According to ML-r²SCAN, BaRhPO6 (P312) has an energy of formation of -2.0 eV per atom.